Predictions of a model fitted to DFT for possibly hypothetical materials (not simulated directly)

formula & space group & case & method & remark & result \\
\hline
Ag3PTe4 & I-42m & neutral Te vacancy, Te-rich & ML-r2SCAN+rVV10 & - & energy of formation 0.9 eV \\
Tl$_{2}$SrCdCl$_{6}$ & R$\bar{3}$ & Cl-site vacancy ($\mathrm{V_{Cl}}$), defect formation energy minimized over growth conditions & ML-r2SCAN+rVV10 with HSE06 band edges & further charges may be stable & defect formation enthalpy with the Fermi energy at midgap 0.8 eV \\
film of Sb(0001) on MgWO$_{4}$(010) & - & - & ML-r2SCAN+rVV10 with HSE06 band edges & - & Φ$_{Bn}$ 1.3 eV \\
Ga$_{7}$Al$_{8}$BAs$_{8}$P$_{8}$ & P1 & - & ML-r2SCAN+rVV10 & - & effective mass of electrons 0.4 m_e \\
(11$\bar{2}$2)-oriented Ba$_{6}$Sr$_{10}$Ca surface & P$\bar{3}$1m & - & an ML model of the study of adsorption in HSE06+D4 (starting from r2SCAN's structures) & - & ΔE$_{ads}$ of O (HSE06-D4) -2.8 eV \\
TiNbSbO6 & P21/c & (110) surface, from the bulk band edges & ML-HSE06 hybrid DFT & - & valence band maximum below the vacuum level 7.5 eV \\
La$_{2}$Ni$_{9}$In & Cmmm & - & ML-r2SCAN meta-GGA & - & bulk modulus B 136 GPa \\
Ba$_{8}$AgP$_{5}$ & P222$_{1}$ & substitutional La on the Ba site ($\mathrm{La_{Ba}}$), defect formation energy minimized over growth conditions & ML-r2SCAN with HSE06 band edges & further charges may be stable & defect formation enthalpy with the Fermi energy at midgap 0.1 eV \\
(0001)-oriented KHf$_{3}$N$_{4}$ surface & P6$_{3}$/mmc & - & an ML model of the study of adsorption in HSE06+D4 (starting from r2SCAN's structures) & - & ΔE$_{ads}$ of H (HSE06-D4) -0.2 eV \\
bilayer TaNi2Te3 & - & - & ML-r2SCAN+rVV10 & this method failed a lab check & energy per unit area required to separate the layers 0.35 J m⁻² \\
Ag3PoH7 & Cm & - & ML-r2SCAN meta-GGA & - & hole effective mass m$_{p}$* 0.8 m_e \\
(111)-oriented NiRhCa surface & P4/nmm & - & ML-RPBE & - & adsorption energy of atomic hydrogen at the GGA-RPBE level -0.7 eV \\